{"formula": "In5TlP6", "sg": "P31m, no. 157", "xc": "ML-r²SCAN", "rigidity modulus [GPa]": 33}
{"formula": "Sr3MgTiMo6O24", "sg": "Cm", "xc": "ML-r²SCAN", "rigidity modulus [GPa]": 24}